This document contains no calculations or measurements, only machine-learned estimates of what each named method would give. Some random noise has been added.

The ML-estimated r2SCAN data give the interfacial segregation energy for one Al atom in an interstitial position at the boundary between Si(110) and a film of RhSi (remark: an idealized interface) as -2.8 eV.
For interstitial Cr placed at the amorphous ScTaO4-on-SiGe(001) interface (remark: an idealized interface; a learned potential made the glass), we find the ML-estimated r2SCAN energy of segregation (dopant at the optimal interface site minus dopant in the semiconductor) to be -1.92 eV.
Applied to the Pt_i defect at the interface between NbGe2 and Si(111) (remark: an idealized interface), ML-estimated r2SCAN gives the interfacial segregation energy (energy at the preferred interface site, taking the semiconductor interior as zero) as -3.0 eV.
The predicted interfacial segregation energy for an interstitial Cl atom where YGe (CrB type) meets Si(110) (remark: an idealized interface), using ML-estimated r2SCAN, is -3.1 eV.
